A fitted model's guesses for possibly hypothetical materials (not first-principles results)

AuBa₂PtSr₂ (space group #15) by ML-r2SCAN+rVV10 -> predicted band gap 0.00 eV
Sr7Ge4Te5 (space group Pm) by ML-r²SCAN -> predicted band gap 1.17 eV